Estimates, from a fitted model

Columns: ML-estimated band gap [eV]; ML-estimated melting point [kelvin]; ML-estimated total thermal conductivity [W/m·K]; ML-estimated high-frequency dielectric constant; ML-estimated bulk modulus K [GPa]
Cs2RbVSe4 | 1.86 1003 0.57 4.20 15.2
La₄.₄B₀.₆Cu₆O₄S₇ | 2.13 1484 1.31 6.9 86
Ba₂Hf₇O₁₆ (barium hafnium oxide) | 5.25 2583 2.59 4.14 168
B₂CdSe₄ | 2.86 1068 2.51 6.6 57
EuH₂C₁.₆Te₀.₄O₆ | 3.11 865 2.37 3.18 55
Ba₃BiPb₃F₂₁ (barium bismuth lead fluoride) | 4.23 914 0.83 2.50 40.1
In4.7Ga0.3CuS6 | 1.38 1124 1.54 7.4 52
AgN₃O₅ [Pna2₁, #33] | 3.17 396 1.17 3.17 19.1
Tb₀.₄Er₀.₆AsO₄ | 5.42 1883 6.6 3.29 136
TlH3S2O6 | 5.01 510 1.07 2.95 18.9
LiLaSiS₃.₃₅O₀.₆₅ [Ama2, #40] | 3.91 1380 1.50 4.99 53
Tm₂SiO₄CN₂ | 4.90 1709 3.31 3.48 112
In2GaSb3 | 0.28 822 6.0 15.1 50.0
Ba₃InS₃.₂Se₀.₈Cl | 3.21 1543 0.87 4.76 41.0
Si₀.₉₄Pt₀.₀₆O₂ | 4.71 1441 5.9 2.40 43.9
KIO₂ | 2.56 744 1.51 3.15 25.1
In₂Sn₄I₃ (indium tin iodide) | 1.19 576 0.62 11.2 22.0
Ca₃AsI₃ | 2.65 1425 1.41 4.88 27.5
Sr₂B₄H₂O₉ | 6.35 1144 2.28 2.75 66
Li₈ZnSe₅ (lithium zinc selenide) | 3.51 1317 3.00 4.37 38.9
Sb₂Te₅ | 0.48 738 1.10 31.7 26.3
V₃In₂BO₁₂ [P6₃/m, #176] | 2.96 1297 3.69 3.63 60
Mg₀.₀₃La₀.₉₇CuO₃.₁₅ (magnesium lanthanum copper oxide) | 0.64 1724 5.2 11.8 164
K₄Ag₉Sb₄Se₁₂ | 1.60 807 0.267 7.4 23.2
Y₂Sm₀.₈Gd₀.₂O₄Cl | 5.16 2197 2.62 3.75 104
CSeF | 3.13 389 2.10 3.50 10.5
Ag₁₂P₂PbSe₁₀Cl₆ | 1.93 788 0.194 6.1 34.6
Sr₃V₂Se₄O₁₆ | 2.74 1152 1.55 3.62 52
In2CuPSe0.5S1.5 | 1.20 1223 3.19 7.9 63
AlNaO₃ (aluminum sodium oxide) | 4.78 1130 3.56 2.42 74
Si₆H₁₈CIN₃ | 4.96 373 2.03 3.02 9.5
Nd2Ge2Te7 | 0.43 1123 0.68 11.4 35.0